Calculated results with some random noise added

hafnium oxide (space group Pca2₁, no. 29), carbon substituting for oxygen complexed with silicon substituting for hafnium; approximate HSE06; binding energy (positive if they attract) (C_O(+1) + Si_Hf(0) → C_O–Si_Hf(+1)): 2.77 eV